Estimated by a model fitted to DFT

| compound | functional | work of separation W$_{sep}$ [J m⁻²] |
|---|---|---|
| I4/mmm Y2BiO2(001) on Cmc21 WP2(010) | surrogate r2SCAN+rVV10 | 2.3 |